A fitted model's guesses for known or invented materials.

With ML-DFT (r2SCAN), we obtain for the (100) surface plane of Hf3GePd3C2 (P21/m, monoclinic) a work function of 4.28 eV. With ML-r2SCAN+rVV10, we obtain for a Nb2CS2 contact to 1L molybdenum diselenide a unrelaxed work of separation of 0.37 J/m². Calculations on Nb2B2CN3O (P1, triclinic) with ML-DFT (r2SCAN) (remark: without LO-TO splitting) yield a top optical phonon of 1234 cm-1. Calculations on P-31m SrSb2O6(10-12) on Pm-3m Ca3BiN(100) with ML-r2SCAN+rVV10 with HSE06 band edges yield a valence offset (film less substrate) of -4.65 eV.